Surrogate-model predictions (not first-principles results)

compound; space group; system; method; remark; result
As solute in W at 900 K; -; -; ML-r2SCAN; -; Gibbs free energy of grain boundary segregation -1.81 eV
Sr4YZn5; P4/mmm, No. 123; -; ML-r2SCAN; -; electron-phonon resistivity at 300 K 31.8 μΩ·cm
Al2OSc3; P4132, No. 213; (310) face; ML-r2SCAN; -; surface formation energy 1.49 J/m^2
N2OSiSr2; R-3m, No. 166; antisite oxygen on the nitrogen sublattice, under the most favorable growth conditions for the defect; ML-r2SCAN with HSE06 band edges; further charges may be stable; defect formation enthalpy with the Fermi energy at midgap 0.13 eV
a-Mg0.9La0.1O0.64N0.27/SiGe heterojunction; -; -; ML-r2SCAN with hybrid band edges; "a learned potential made the glass; this method failed a lab check"; conduction band lineup (Mg0.9La0.1O0.64N0.27 measured from SiGe) 0.86 eV
Sr0.5Pb0.5Zr0.75Hf0.25O3/Sr0.5Ba0.5HfO3 heterojunction on a (001) KTaO3 substrate; -; -; an ML model of a dielectric-dependent hybrid + spin-orbit coupling; this method failed a lab check; valence band lineup (Sr0.5Pb0.5Zr0.75Hf0.25O3 measured from Ba0.5Sr0.5HfO3) 1.28 eV
F solute in Pt at 500 K; -; -; ML-r2SCAN; -; Gibbs free energy of grain boundary segregation -0.66 eV
Ti63Ta37 glass; -; -; ML-r2SCAN; a learned potential made the glass; gravimetric density 9.12 g/cc